Surrogate-model predictions

Within surrogate r2SCAN, O on P moving with a neighbouring V_P [+2] in zinc-blende GaP is found to have a kinetic barrier to long-range diffusion of 2.65 eV. Migration of the vanadium interstitial in CaF2 (calcium difluoride) (Fm-3m) (fluorite-type, q = +2) was studied in ML-r2SCAN, where its migration barrier equals 2.25 eV. Pt migration by the interstitial mechanism in ZrSiO4 (I41/amd) (zircon-type, charge +2) was studied in ML-estimated r2SCAN, where its migration energy equals 1.07 eV. Interstitial ruthenium diffusion in Si2N2O (Cmc21) (orthorhombic, charge +1) was studied in estimated r2SCAN, where its migration enthalpy equals 0.59 eV. Within estimated r2SCAN, the +3 state of mobile interstitial Fe in wurtzite ZnO is found to have a migration barrier of 0.85 eV. Mobile interstitial S in the 0 charge state in ZrO2 (P21/c) (monoclinic) was studied in estimated r2SCAN, where its migration barrier equals 1.8 eV. Interstitial Fe atoms in the +2 charge state in ZnTe (zinc-blende) was studied in ML-predicted r2SCAN, where its rate-limiting migration barrier equals 0.58 eV. The -2 state of vacancy-mediated C_Al (V_Al partner) in θ-Al2O3 was studied in ML-r2SCAN, where its long-range migration barrier equals 3.4 eV.